Machine-learning estimates, not calculations

CuInSe2(110)/RbCl(110)
functional: ML-estimated r²SCAN+rVV10
ideal work of separation (W_sep): 0.3 J/m^2

Hf2Ge(211)/V5Si3(100)
functional: ML-estimated r²SCAN+rVV10
ideal work of separation (W_sep): 4 J/m^2